Approximate values from a learned model.

| formula | symmetry | case | theory | remark | result |
|---|---|---|---|---|---|
| ZnIn2SnP4 | #121 | substitutional Si on the P site (Si_P) | an ML model of the study of a defect (r2SCAN, against HSE06's band edges) | further charges may be stable | ΔE_f of the defect at midgap under optimal growth conditions for its formation 1.43 eV |
| ordered Ga0.875Al0.125N | #216 | antisite Ga on the Al sublattice (Ga_Al), defect formation energy minimized over growth conditions | ML-r2SCAN with HSE06 band edges | further charges may be stable | midgap formation energy -0.10 eV |